CaMn6Ga2Rh4 [Pmm2]
functional: ML-DFT (r2SCAN)
estimated band gap: 0.0 eV